# Neural-network predictions for known or invented materials

[ML-r2SCAN+rVV10] orthorhombic NbB(111)/tetragonal AgGaS2(101) interface (remark: this method failed a lab check): interfacial work of separation = 2.00 J m⁻²